Surrogate-model predictions for materials that may not exist (not calculations)

Within ML-r2SCAN+rVV10, the AsMg (20-21) surface (P63/mmc) is found to have a surface energy per unit area of 0.8 J/m^2.

Within ML-HSE06 with spin–orbit coupling, an InxGa1−xAs (x = 0.875)/InAs1−xPx (x = 0.9375) heterostructure (substrate: AlSb(001)) (remark: this method failed a lab check) is found to have a barrier height for electrons going from In0.875Ga0.125As to InAs0.0625P0.9375 of 0.4 eV.

MnRb2Te2 (Ibam) (temperature: 300 K) was studied in ML-r2SCAN+rVV10, where its phonon thermal conductivity of the isotopically pure crystal equals 0.9 W/m·K.

rhombohedral LaAlO3(01-12) on cubic BaSnO3(110), fit 2 was studied in ML-r2SCAN+rVV10 with HSE06 band edges, where its barrier height for holes going from LaAlO3 to BaSnO3 equals 1.0 eV.

Cu4S3 (R-3m) was studied in ML-DFT (r2SCAN), where its shear elastic modulus equals 22 GPa.

amorphous Si0.77Ge0.23O0.545N0.97 was studied in ML-r2SCAN+rVV10 (remark: a learned potential made the glass), where its ΔE_form equals -1.4 eV atom⁻¹.

amorphous Si0.71B0.29O1.349N0.337 was studied in ML-r2SCAN+rVV10 (remark: a learned potential made the glass), where its mass density (ρ) equals 2.2 g cm⁻³.

tetragonal GeO2(100) on cubic BaO(100) was studied in ML-r2SCAN+rVV10 with HSE06 band edges, where its barrier height for holes going from GeO2 to BaO equals -3.2 eV.